Estimates from a network trained on simulations for known or invented materials (not first-principles results)

With ML-r2SCAN+rVV10, we obtain for Ni and Si on each other's sites in NiSi8As8S7 (space group P1) (charge: 0) a site-exchange energy for two neighboring atoms of 1.9 eV.

Calculations on Mn/Si site exchange in Mn₅Si₂O₁₀ (space group P2₁/c, No. 14) (charge: 0) with ML-r2SCAN+U yield a site-exchange energy for two neighboring atoms of 2.1 eV.

With ML-r2SCAN, we obtain for Cu and Ti on each other's sites in TiCu4Si4W3 (space group Pmmm) (charge: 0) a site-exchange energy for two neighboring atoms of 1.6 eV.

Calculations on Fe/Nd site exchange in NdFeAl₄ (space group P4/n, No. 85) (charge: 0) with ML-r2SCAN yield a site-exchange energy for two neighboring atoms of 4.0 eV.

With ML-r2SCAN, we obtain for La/Mn site exchange in La₄MnOS₆ (space group P6₃mc, No. 186) (charge: 0) a site-exchange energy for two neighboring atoms of 1.8 eV.

With ML-r2SCAN, we obtain for Sr/Ge site exchange in Sr₂GeO₄ (space group I4/mmm, No. 139) (charge: 0) a site-exchange energy for two neighboring atoms of 6.9 eV.

With ML-r2SCAN, we obtain for Gd and Zn on each other's sites in Gd2ZnO4 (space group C2/m) (charge: 0) a site-exchange energy for two neighboring atoms of 1.9 eV.

Calculations on Ag/Al site exchange in Al₂Ga₆Ag₅Pd₁₅ (space group C2/m, No. 12) (charge: 0) with ML-r2SCAN yield a site-exchange energy for two neighboring atoms of 0.1 eV.